LaAlO3/KSb0.75Nb0.25O3 heterojunction (substrate: KTaO3(001)) | an ML model of a dielectric-dependent hybrid with spin–orbit coupling (remark: this method failed a lab check) | conduction-band offset (KNb0.25Sb0.75O3 minus LaAlO3) -2.7 eV